Estimated by a model fitted to DFT

estimated r2SCAN+rVV10 gives ScTe (10-13) [P6_3/mmc] on a Bi2Se3 (0001) [R-3m] substrate (remark: this method failed a lab check: work of separation) a work of separation W_sep of 1.42 J/m^2.
estimated r2SCAN+rVV10 gives GeSe (001) [Pnma] on a K2PtS2 (011) [Immm] substrate a work of separation W_sep of 0.32 J/m^2.
estimated r2SCAN+rVV10 gives MoO2 (100) [P2_1/c] on a LaCuOSe (100) [P4/nmm] substrate (remark: this method failed a lab check: work of separation) a work of separation W_sep of 1.08 J/m^2.
estimated r2SCAN+rVV10 gives SnO2 (110) [P4_2/mnm] on a SiO2 (100) [P4_12_12] substrate a work of separation W_sep of 2.82 J/m^2.
estimated r2SCAN+rVV10 predicts that P4/nmm BiOI(001) on I-42d CaGeN2(001) has a work of separation W_sep of 0.45 J/m^2.
estimated r2SCAN+rVV10 gives Cu3TaSe4 (100) [P-43m] on a PbTiO3 (100) [Pm-3m] substrate a work of separation W_sep of 0.94 J/m^2.
estimated r2SCAN+rVV10 gives Os (0001) [P6_3/mmc] on a NbB (001) [Cmcm] substrate a work of separation W_sep of 5.14 J/m^2.
estimated r2SCAN+rVV10 gives Ta (100) [Im-3m] on a TiW (110) [Fd-3m] [bcc (110)] substrate a work of separation W_sep of 4.24 J/m^2.